According to ML-r2SCAN+rVV10, orthorhombic Ca2Si(011) covered by orthorhombic Rb2S3(010), lattice match 3 (remark: this method failed a lab check) has a work of separation per unit area of 1.23 J/m^2.